Estimates, from a fitted model

Columns: ML-estimated elastic constant C12 [gigapascals]; ML-estimated Young's modulus [GPa]; ML-estimated Debye temperature [K]; ML-estimated shear modulus G [gigapascals]
Y0.98Dy0.02Ag = 54 80 240 30
Ge0.77Sn0.23 = 35.8 92 300 39
SmK3PBr3Cl6 = 12.1 20.1 160 7.8
Mg0.99Mn0.01O2H2 = 42.6 88 580 37
V0.43Pt0.57 = 151 287 340 110
SnCu6Eu3 = 37.7 70 220 27
IZrV = 38.1 75 240 30
SiMo5P2 = 176 315 460 120
Cs0.25Rb0.75I = 4.83 14.3 110 5.7
Pd0.98Au0.02 = 170 131 270 47
V0.54Cr0.46 = 123 174 470 69
RhSi2 = 148 135 390 49
Al3.39Ga0.61 = 54 76 390 28
SiH3 = 2.69 11.2 250 4.6
CoAuMo = 179 231 320 80
AgSmCs2Br6 = 15.3 23.9 140 9
PdNi9Ta3 = 185 254 370 90
Ge2SiSe5 = 12.2 30.4 180 12
Lu2Hf = 41.5 83 190 33
C0.2Si0.8 = 71 216 750 90
BiCo2 = 94 107 230 39
Cr0.22Pt0.78Te2 = 46.6 76 200 30
Pt2CoMg = 124 192 290 74
Cs0.9Rb0.1Cl = 9.0 22.7 170 9